Machine-learning estimates, not calculations

Calculations on the Na–O complex (Na$_\text{Hf}$–O$_\text{i}$) in ferroelectric orthorhombic HfO$_{2}$ with ML-hybrid DFT (HSE06) yield a binding energy (positive if they attract) (between neutral defects) of 1.74 eV.